Predictions of a model fitted to DFT:

With ML-DFT (r2SCAN), we obtain for Rb2Al2As2O7 [I4/mmm] a vibrational free energy (200 K) of 50.8 meV/atom.

Calculations on half-Heusler ZrRhBi with ML-DFT (r2SCAN) yield a vibrational free energy (200 K) of 1.1 meV/atom.

With ML-DFT (r2SCAN), we obtain for RbLiCl2 [Cmcm] a vibrational free energy (200 K) of 0.9 meV/atom.

With ML-DFT (r2SCAN), we obtain for NaPb2ClO6 [P2_1/c] a vibrational free energy (200 K) of 42.4 meV/atom.

With ML-DFT (r2SCAN), we obtain for the barium germanide BaGe13 [Fm-3c] a vibrational free energy (200 K) of 5.4 meV/atom.

Calculations on the cadmium magnesium zirconium oxide CdMgZr2O6 [C2/c] with ML-DFT (r2SCAN) yield a vibrational free energy (200 K) of 52.6 meV/atom.

Calculations on Ba2Mg(BO3)2 [C2/m] with ML-DFT (r2SCAN) yield a vibrational free energy (200 K) of 73.3 meV/atom.

With ML-r2SCAN+rVV10, we obtain for Rb2LiCl3 [Cmcm] a vibrational free energy (200 K) of -6.6 meV/atom.

Calculations on the barium protactinium fluoride Ba3PaF10 [Cmcm] with ML-DFT (r2SCAN) yield a vibrational free energy (200 K) of 18.2 meV/atom.

Calculations on NaLaMgGa2Pt2 [Pnma] with ML-DFT (r2SCAN) yield a vibrational free energy (200 K) of -6.2 meV/atom.

With ML-DFT (r2SCAN), we obtain for NaTlCr2Ge2S6 [P1] a vibrational free energy (200 K) of 12.2 meV/atom.

Calculations on VPS4 [C2/m] with ML-r2SCAN+rVV10 yield a vibrational free energy (200 K) of 37.4 meV/atom.

With ML-DFT (r2SCAN), we obtain for KLiSnS3 [Cmcm] a vibrational free energy (200 K) of 15.5 meV/atom.

With ML-DFT (r2SCAN), we obtain for SrW2TeO9 [P2_1] a vibrational free energy (200 K) of 54.5 meV/atom.

Calculations on the barium uranium iron oxide Ba2U2Fe4O11 [P-1] with ML-r2SCAN+U yield a vibrational free energy (200 K) of 35.9 meV/atom.

Calculations on the calcium vanadium oxide Ca3VO6 [Cmc2_1] with ML-DFT (r2SCAN) yield a vibrational free energy (200 K) of 52.9 meV/atom.

With ML-r2SCAN+rVV10, we obtain for Tl6HgS4 [P63mc] a vibrational free energy (200 K) of -35.2 meV/atom.

Calculations on NaH19C8N4O5 [P2_12_12_1] with ML-r2SCAN+rVV10 yield a vibrational free energy (200 K) of 201.0 meV/atom.

Calculations on K3Ca4PS5O11 [P2_1] with ML-DFT (r2SCAN) yield a vibrational free energy (200 K) of 48.7 meV/atom.

With ML-DFT (r2SCAN), we obtain for the sodium tantalum niobium oxide Na4TaNb3O12 [R3] a vibrational free energy (200 K) of 51.8 meV/atom.

Calculations on EuHfAl2BiS6 [P2_1/m] with ML-DFT (r2SCAN) yield a vibrational free energy (200 K) of 17.8 meV/atom.

Calculations on Y2OBr3 [C2/m] with ML-r2SCAN+rVV10 yield a vibrational free energy (200 K) of 7.0 meV/atom.

With ML-DFT (r2SCAN), we obtain for Ba3La4O9 [R3] a vibrational free energy (200 K) of 16.6 meV/atom.

Calculations on Sr2CrO4I [Pbcm] with ML-r2SCAN+U yield a vibrational free energy (200 K) of 36.3 meV/atom.

With ML-r2SCAN+U, we obtain for NiMn2SiO4 [Cm] a vibrational free energy (200 K) of 54.6 meV/atom.

With ML-DFT (r2SCAN), we obtain for the magnesium beryllium oxide MgBeO2 [Cm] a vibrational free energy (200 K) of 89.5 meV/atom.

With ML-DFT (r2SCAN), we obtain for CdCuSeSO8 [P-1] a vibrational free energy (200 K) of 68.9 meV/atom.

With ML-r2SCAN+U, we obtain for the zinc indium fluoride ZnInF5 [C2/c] a vibrational free energy (200 K) of 30.2 meV/atom.

With ML-DFT (r2SCAN), we obtain for Gd(OH)3 [P6_3/m] a vibrational free energy (200 K) of 152.5 meV/atom.

Calculations on the lithium chromium bismuth sulfide Li5CrBiS7 [R-3m] with ML-DFT (r2SCAN) yield a vibrational free energy (200 K) of 21.7 meV/atom.

With ML-DFT (r2SCAN), we obtain for the cesium gadolinium tungsten oxide CsGdW2O8 [Pc] a vibrational free energy (200 K) of 49.4 meV/atom.

Calculations on Rb2Pb(OH)6 [R-3] with ML-DFT (r2SCAN) yield a vibrational free energy (200 K) of 139.3 meV/atom.